Q: What does ML-RPBE give for orthorhombic Ca4LaYIn4 (001) [Pnma]?
A: The DFT (RPBE) adsorption energy for N* is -1.17 eV.